- SnV₂O₅ (C2/c), (010)-oriented surface, from the bulk band edges: ML-r²SCAN+U ionization energy 5.39 eV